ML estimates for possibly hypothetical materials (not simulated directly)

Li3Sn2Se3P6 (I-43m), O on P's site by ML-r2SCAN with HSE06 band edges (remark: further charges may be stable) → ε(0/-1) − E$_{v}$ 0.49 eV
Au$_{3}$ScO$_{6}$ (P-1), O-site N (N$_\text{O}$) by ML-DFT-HSE06 (remark: further charges may be stable) → ε(0/-1) − E$_{v}$ 2.10 eV
Na$_{2}$SnTe$_{2}$S (Cmc2$_{1}$), Te-site F (F$_\text{Te}$) by ML-r2SCAN+rVV10 with HSE06 band edges (remark: further charges may be stable) → ε(0/-1) − E$_{v}$ 1.02 eV
BaSrCo2O2Se2 (P3m1), N on O's site by ML-DFT-HSE06 (remark: further charges may be stable) → ε(0/-1) − E$_{v}$ 1.50 eV
Mo$_{2}$O$_{3}$S (P3m1), S-on-Mo antisite (S$_\text{Mo}$) by ML-r2SCAN+rVV10 with HSE06 band edges (remark: further charges may be stable) → ε(0/-1) − E$_{v}$ 1.06 eV
Sr$_{2}$YSbO$_{6}$ (P2$_{1}$/c), Sb-site Si (Si$_\text{Sb}$) by ML-r2SCAN with HSE06 band edges (remark: further charges may be stable) → ε(0/-1) − E$_{v}$ 1.66 eV
LaBiOTe$_{2}$ (P4/nmm), Te-on-La antisite (Te$_\text{La}$) by ML-DFT-HSE06 (remark: further charges may be stable) → ε(0/-1) − E$_{v}$ 0.47 eV
Sr$_{2}$InTaO$_{6}$ (I4/m), In-on-Sr antisite (In$_\text{Sr}$) by ML-DFT-HSE06 (remark: further charges may be stable) → ε(0/-1) − E$_{v}$ 3.34 eV
AuGaS$_{2}$ (Cc), Ga-site Ca (Ca$_\text{Ga}$) by ML-r2SCAN with HSE06 band edges (remark: further charges may be stable) → ε(0/-1) − E$_{v}$ 0.16 eV
WSe$_{2}$ (tungsten diselenide) (P6$_{3}$/mmc), W-site Nb (Nb$_\text{W}$) by ML-r2SCAN+rVV10 with HSE06 band edges (remark: further charges may be stable) → ε(0/-1) − E$_{v}$ 0.11 eV
ordered Hg$_{0.125}$Cd$_{0.875}$Te (F-43m), Te-site N (N$_\text{Te}$) by ML-DFT-HSE06 (remark: further charges may be stable) → ε(0/-1) − E$_{v}$ 0.07 eV
ZrS$_{3}$ (zirconium trisulfide) (Cmcm), S-site C (C$_\text{S}$) by ML-DFT-HSE06 (remark: further charges may be stable) → ε(0/-1) − E$_{v}$ 1.45 eV
MgAl$_{2}$SiN$_{4}$ (I-42m), Mg-site Li (Li$_\text{Mg}$) by ML-DFT-HSE06 (remark: further charges may be stable) → ε(0/-1) − E$_{v}$ 1.05 eV
Ca2In5P5 (Pnma), Te on P's site by ML-DFT-HSE06 (remark: further charges may be stable) → ε(0/-1) − E$_{v}$ 0.84 eV
LiC$_{2}$O$_{2}$ (C2/m), O-site N (N$_\text{O}$) by ML-DD-RSH-CAM (remark: further charges may be stable) → ε(0/-1) − E$_{v}$ 3.83 eV
KPr2AgS4 (Cmcm), N on Ag's site by ML-r2SCAN+rVV10 with HSE06 band edges (remark: further charges may be stable; 4f levels left out) → ε(0/-1) − E$_{v}$ 1.49 eV